Estimates, from a fitted model

For each compound: ML-estimated thermionic work function [electron volts]; ML-estimated Debye temperature [kelvin]; ML-estimated heat of formation [eV/atom]
K₃Fe₂MnP₃ | 2.6, 276, -0.54
elemental fluorine | 6.5, 157, -0.22
C2/m SrGd | 2.6, 149, -0.01
cubic CeAl₀.₃B₅.₉ (Pm-3m, no. 221) | 2.6, 703, -0.56
AuCo₃ | 4.8, 319, 0.07
TbMn₀.₀₅B₃.₉₅ | 3.6, 751, -0.59
Sr₃Fe₄Ni₂As₂P₄ | 2.7, 325, -0.80
TlEr0.49Sb0.51Te2 | 4.6, 156, -0.62
Si₄Pt | 4.8, 422, -0.25
Al₂Cr | 4.5, 521, -0.16
Cd0.3Zn0.7O | 4.6, 353, -1.63
PbBi₁.₄₈Sb₀.₅₂Te₄ | 5.1, 158, -0.22